{"compound": "amorphous 57.3GeO2–17Ga2O3–25.7SiO2 (mol%)", "method": "ML-r2SCAN with HSE06's shift", "remark": "a learned potential made the glass; this method failed a lab check", "estimated Tauc optical gap [eV]": 4.43}
{"compound": "Pm-3m TbHg(100) on Fddd Sc2Se3(001)", "method": "ML-r2SCAN+rVV10 with HSE06 band edges", "remark": "this method failed a lab check; 4f levels left out", "Schottky barrier height for electrons [eV]": 0.08}